A fitted model's guesses (not first-principles results):

ML-HSE06 with spin–orbit coupling run on Al0.125Ga0.875P0.625Sb0.375/AlAs heterojunction, (001) orientation, at the in-plane lattice constant of InP (remark: this method failed a lab check) finished: hole barrier from the first layer into the second = 0.68 eV
ML-HSE06 with spin–orbit coupling run on In0.5625Al0.4375P/Al0.5625Ga0.4375As0.125Sb0.875 heterojunction, (001) orientation, at the in-plane lattice constant of InAs (remark: this method failed a lab check) finished: hole barrier from the first layer into the second = -0.66 eV
ML-HSE06 with spin–orbit coupling run on InAs/AlAs0.125Sb0.875 heterojunction, (001) orientation, at the in-plane lattice constant of GaAs0.0625Sb0.9375 (remark: this method failed a lab check) finished: hole barrier from the first layer into the second = -0.15 eV
ML-HSE06 with spin–orbit coupling run on Al0.6875Ga0.3125Sb/Hg0.5625Zn0.4375S0.8125Te0.1875 heterojunction, (001) orientation, at the in-plane lattice constant of InP (remark: this method failed a lab check) finished: hole barrier from the first layer into the second = 1.07 eV